Surrogate-model predictions.

Q: What does ML-HSE06+SOC give for an InxAl1−xAs (x = 0.6875)/In0.1875Ga0.8125As0.1875P0.8125 heterostructure, (110) orientation, at the in-plane lattice constant of GaAs (remark: this method failed a lab check)?
A: The Ev(In0.6875Al0.3125As) - Ev(In0.1875Ga0.8125As0.1875P0.8125) is 0.47 eV.

Task: estimate the ML-HSE06+SOC result for a GaAs1−xSbx (x = 0.4375)/In0.3125Al0.6875As0.875P0.125 heterostructure, (001) orientation, at the in-plane lattice constant of GaAs (remark: this method failed a lab check).
Answer: Ev(GaAs0.5625Sb0.4375) - Ev(In0.3125Al0.6875As0.875P0.125) 0.92 eV

Task: estimate the ML-HSE06+SOC result for a GaAs1−xPx (x = 0.0625)/CdxMg1−xS (x = 0.0625) heterostructure, (001) orientation, at the in-plane lattice constant of AlAs0.9375Sb0.0625 (remark: this method failed a lab check).
Answer: Ev(GaAs0.9375P0.0625) - Ev(Cd0.0625Mg0.9375S) 2.41 eV

Task: estimate the ML-HSE06+SOC result for a Si1−xGex (x = 0.78125)/In0.375Ga0.625As0.75Sb0.25 heterostructure, (110) orientation, at the in-plane lattice constant of GaAs (remark: this method failed a lab check).
Answer: Ev(Si0.21875Ge0.78125) - Ev(In0.375Ga0.625As0.75Sb0.25) -0.14 eV

Task: estimate the ML-HSE06+SOC result for a Si1−xGex (x = 0.625)/Si1−xSnx (x = 0.0625) heterostructure, (001) orientation, at the in-plane lattice constant of Si0.75Ge0.25 (remark: this method failed a lab check).
Answer: Ev(Si0.375Ge0.625) - Ev(Si0.9375Sn0.0625) 0.40 eV

Task: estimate the ML-HSE06+SOC result for a GaAs1−xSbx (x = 0.875)/indium arsenide heterostructure, (001) orientation, at the in-plane lattice constant of GaSb (remark: this method failed a lab check).
Answer: Ev(GaAs0.125Sb0.875) - Ev(InAs) 0.54 eV

Q: What does ML-HSE06+SOC give for a Si1−xGex (x = 0.375)/Si1−xGex (x = 0.25) heterostructure, (110) orientation, at the in-plane lattice constant of Zn0.8125Cd0.1875S (remark: this method failed a lab check)?
A: The Ev(Si0.625Ge0.375) - Ev(Si0.75Ge0.25) is 0.12 eV.

Task: estimate the ML-HSE06+SOC result for an InxGa1−xAs (x = 0.5)/MgSe1−xTex (x = 0.1875) heterostructure, (001) orientation, at the in-plane lattice constant of MgSe (remark: this method failed a lab check).
Answer: Ev(In0.5Ga0.5As) - Ev(MgSe0.8125Te0.1875) 1.28 eV

Q: What does ML-HSE06+SOC give for an AlAs1−xPx (x = 0.9375)/In0.5Al0.5As0.75P0.25 heterostructure, (110) orientation, at the in-plane lattice constant of GaAs (remark: this method failed a lab check)?
A: The Ev(AlAs0.0625P0.9375) - Ev(In0.5Al0.5As0.75P0.25) is -0.69 eV.

Q: What does ML-HSE06+SOC give for an AlxGa1−xSb (x = 0.0625)/zinc selenide heterostructure, (001) orientation, at the in-plane lattice constant of InAs (remark: this method failed a lab check)?
A: The Ev(Al0.0625Ga0.9375Sb) - Ev(ZnSe) is 1.20 eV.

Task: estimate the ML-HSE06+SOC result for Mg0.25Zn0.75O/In0.125Al0.4375Ga0.4375N on ZnO(10−10) (remark: this method failed a lab check).
Answer: Ev(Mg0.25Zn0.75O) - Ev(In0.125Al0.4375Ga0.4375N) -0.03 eV

Q: What does ML-HSE06+SOC give for Zn0.25Cd0.75Se0.3125Te0.6875/AlSb on CdTe(001) (remark: this method failed a lab check)?
A: The Ev(Zn0.25Cd0.75Se0.3125Te0.6875) - Ev(AlSb) is -0.49 eV.

Q: What does ML-HSE06+SOC give for Cd0.375Mg0.625Te/In0.6875Al0.125Ga0.1875Sb on InSb(110) (remark: this method failed a lab check)?
A: The Ev(Cd0.375Mg0.625Te) - Ev(In0.6875Al0.125Ga0.1875Sb) is -1.19 eV.

Q: What does ML-HSE06+SOC give for an InxAl1−xAs (x = 0.4375)/gallium antimonide heterostructure, (001) orientation, at the in-plane lattice constant of InP (remark: this method failed a lab check)?
A: The Ev(In0.4375Al0.5625As) - Ev(GaSb) is -1.16 eV.

Q: What does ML-HSE06+SOC give for In0.625Al0.125Ga0.25P/In0.8125Al0.1875As0.0625P0.9375 on Al0.3125Ga0.6875Sb(001) (remark: this method failed a lab check)?
A: The Ev(In0.625Al0.125Ga0.25P) - Ev(In0.8125Al0.1875As0.0625P0.9375) is 0.09 eV.

Task: estimate the ML-HSE06+SOC result for a magnesium selenide/MgS0.25Se0.4375Te0.3125 heterostructure, (001) orientation, at the in-plane lattice constant of MgS0.3125Se0.6875 (remark: this method failed a lab check).
Answer: Ev(MgSe) - Ev(MgS0.25Se0.4375Te0.3125) -0.89 eV